Estimated by a model fitted to DFT

Pm-3m FeNi3(111) on Pm-3m NdZn(100)
functional: ML-predicted r2SCAN+rVV10
work of separation: 3.26 J/m²

film of Im-3m K (110) on R3m GeTe (11-20)
functional: ML-predicted r2SCAN+rVV10
remark: this method failed a lab check: work of separation
work of separation: 1.01 J/m²

film of Pmn21 WTe2 (001) on F-43m CdTe (110)
functional: ML-predicted r2SCAN+rVV10
remark: this method failed a lab check: work of separation
work of separation: 0.22 J/m²

film of Fd-3m ZnAl2O4 (100) on Pm-3m KNiF3 (100)
functional: ML-predicted r2SCAN+rVV10
work of separation: 1.61 J/m²

film of Cmcm TlI (010) on R-3m MgB9N (0001)
functional: ML-predicted r2SCAN+rVV10
work of separation: 0.58 J/m²

P42/mnm RuO2(101) on P63mc BeO(0001)A
functional: ML-predicted r2SCAN+rVV10
remark: this method failed a lab check: work of separation
work of separation: 2.79 J/m²

film of I41md TaAs (001) on Fm-3m KI (100)
functional: ML-predicted r2SCAN+rVV10
remark: this method failed a lab check: work of separation
work of separation: 0.04 J/m²

P63/mmc NiSb(10-11) on I41/amd MoB(001)
functional: ML-predicted r2SCAN+rVV10
work of separation: 2.98 J/m²

I4/mmm Gd2BiO2(103) on Cmcm Fe3Al2Si4(001)
functional: ML-predicted r2SCAN+rVV10
work of separation: 1.87 J/m²

film of P-3m1 SrZn2As2 (10-11) on Pm-3m Mg3NF3 (100)
functional: ML-predicted r2SCAN+rVV10
work of separation: 0.68 J/m²

film of P63/mmc Be (0001) on I4/mcm Ni2B (101)
functional: ML-predicted r2SCAN+rVV10
work of separation: 4.34 J/m²

film of C2/m Nb2Se (001) on Im-3m Fe (111)
functional: ML-predicted r2SCAN+rVV10
work of separation: 2.13 J/m²